Task: estimate the ML-r²SCAN+rVV10 with HSE06 band edges result for Os (0001) on BiOCl (001) (matlockite structure).
Answer: electron barrier 0.08 eV

Q: What does ML-r²SCAN+rVV10 with HSE06 band edges give for Ni (001) on Sc₂Si₂O₇ (111) (thortveitite structure)?
A: The electron barrier is 2.20 eV.

Task: estimate the ML-r²SCAN+rVV10 with HSE06 band edges result for Cu (001) on In₂O₃ (0001) (corundum structure).
Answer: electron barrier -0.30 eV

Q: What does ML-r²SCAN+rVV10 with HSE06 band edges give for Cd (0001) on Si₂N₂O (010) (sinoite structure)?
A: The electron barrier is 4.14 eV.

Task: estimate the ML-r²SCAN+rVV10 with HSE06 band edges result for Tl (0001) on MgO (001) (rock salt structure).
Answer: electron barrier 3.42 eV

Q: What does ML-r²SCAN+rVV10 with HSE06 band edges give for Nb(110) on SnO2(100) (rutile structure)?
A: The electron barrier is -0.53 eV.

Task: estimate the ML-r²SCAN+rVV10 with HSE06 band edges result for La (111) on BaWO₄ (101) (scheelite structure).
Answer: electron barrier 1.04 eV

Task: estimate the ML-r²SCAN+rVV10 with HSE06 band edges result for CuPd(110) on Al2O3(0001) (corundum structure).
Answer: electron barrier 5.45 eV

Q: What does ML-r²SCAN+rVV10 with HSE06 band edges give for Ce(111) on HfO2(101) (tetragonal zirconia structure)?
A: The electron barrier is 1.57 eV.

Task: estimate the ML-r²SCAN+rVV10 with HSE06 band edges result for Cd(0001) on Mg2SiO4(100) (olivine structure).
Answer: electron barrier 3.17 eV

Task: estimate the ML-r²SCAN+rVV10 with HSE06 band edges result for Fe (110) on LaOBr (001) (matlockite structure).
Answer: electron barrier 1.29 eV

Task: estimate the ML-r²SCAN+rVV10 with HSE06 band edges result for In(101) on Si-ended La2SiO5(010) (X1 oxyorthosilicate structure).
Answer: electron barrier 1.96 eV

Q: What does ML-r²SCAN+rVV10 with HSE06 band edges give for Ca(001) on SnO2(101) (rutile structure)?
A: The electron barrier is -0.52 eV.

Task: estimate the ML-r²SCAN+rVV10 with HSE06 band edges result for Bi(0001) on BiOCl(001) (matlockite structure).
Answer: electron barrier -0.03 eV

Task: estimate the ML-r²SCAN+rVV10 with HSE06 band edges result for RuAl (110) on MgF₂ (110) (rutile structure).
Answer: electron barrier 2.86 eV

Task: estimate the ML-r²SCAN+rVV10 with HSE06 band edges result for Be(0001) on LaScO3(100) (orthorhombic perovskite structure).
Answer: electron barrier 2.04 eV

Q: What does ML-r²SCAN+rVV10 with HSE06 band edges give for Bi (0001) on LaPO₄ (010) (monazite structure)?
A: The electron barrier is 3.68 eV.

Task: estimate the ML-r²SCAN+rVV10 with HSE06 band edges result for CuPd(110) on ZrSiO4(101) (zircon structure).
Answer: electron barrier 3.42 eV

Task: estimate the ML-r²SCAN+rVV10 with HSE06 band edges result for K(110) on LaInO3(001) (orthorhombic perovskite structure).
Answer: electron barrier 0.85 eV

Q: What does ML-r²SCAN+rVV10 with HSE06 band edges give for Be (0001) on LiTaO₃ (101̄0) (lithium niobate structure)?
A: The electron barrier is 1.23 eV.

Q: What does ML-r²SCAN+rVV10 with HSE06 band edges give for CuAu (101) on LaInO₃ (100) (orthorhombic perovskite structure)?
A: The electron barrier is 1.82 eV.

Task: estimate the ML-r²SCAN+rVV10 with HSE06 band edges result for Pt (111) on SiO₂ (110) (rutile structure).
Answer: electron barrier 4.14 eV

Q: What does ML-r²SCAN+rVV10 with HSE06 band edges give for Ca (111) on LiTaO₃ (101̄0) (lithium niobate structure)?
A: The electron barrier is 0.43 eV.

Q: What does ML-r²SCAN+rVV10 with HSE06 band edges give for Ru (0001) on LaAlO₃ (101̄4) (rhombohedral perovskite structure)?
A: The electron barrier is 1.75 eV.